Rough figures, taken from calculations and perturbed at random.

Result for the Y$_\text{Al}$-H$_\text{i}$ associate in wurtzite aluminum nitride (P6$_{3}$mc), approximate PBE0 level, association energy (Y$_\text{Al}^{0}$ + H$_\text{i}^{+}$ ⇌ (Y$_\text{Al}$–H$_\text{i}$)$^{+}$, positive = bound): 0.38 eV.
The approximate PBE0 functional places the association energy (F$_\text{O}^{+}$ + V$_\text{Ga}^{2-}$ ⇌ (F$_\text{O}$–V$_\text{Ga}$)$^{-}$, positive = bound) for the F$_\text{O}$-V$_\text{Ga}$ associate in monoclinic gallium oxide (remark: the host may rearrange around v_Ga(-2); v_Ga can rearrange into a lower defect) at about 2.15 eV.
The association energy (E$_{F}$ = E$_{v}$ + E$_{g}$/2, positive = bound) that approximate HSE06 assigns to Sn on Hf's site next to interstitial Li in monoclinic HfO2 (P21/c) is about 0.1 eV.
Evaluating the association energy (S$_\text{C}^{+}$ + V$_\text{C}^{-}$ ⇌ (S$_\text{C}$–V$_\text{C}$)$^{0}$, positive = bound) for the S$_\text{C}$-V$_\text{C}$ associate in 4H-silicon carbide with approximate HSE06 gives 3.24 eV.
In approximate r2SCAN, the association energy (N$_\text{i}^{-}$ + O$_\text{i}^{0}$ ⇌ (N$_\text{i}$–O$_\text{i}$)$^{-}$, positive = bound) associated with the N$_\text{i}$-O$_\text{i}$ associate in 4H-silicon carbide (P6$_{3}$mc) (remark: N_i–O_i can rearrange into a lower defect; N_i can rearrange into a lower defect) is about 1.87 eV.
Property: association energy (C$_\text{Si}^{0}$ + V$_\text{Si}^{3-}$ ⇌ (C$_\text{Si}$–V$_\text{Si}$)$^{3-}$, positive = bound); system: the C$_\text{Si}$-V$_\text{Si}$ associate in α-quartz silica (P3$_{2}$21) (remark: C_Si–v_Si(-3) may not be converged; C_Si–v_Si can rearrange into a lower defect; v_Si(-3) may not be converged); approximate PBE0 value: about 0.69 eV.
The approximate HSE06 prediction for the association energy (O$_\text{N}^{+}$ + S$_\text{N}^{+}$ ⇌ (O$_\text{N}$–S$_\text{N}$)$^{2+}$, positive = bound) of the O$_\text{N}$-S$_\text{N}$ associate in wurtzite gallium nitride (P6$_{3}$mc) is about -0.42 eV.
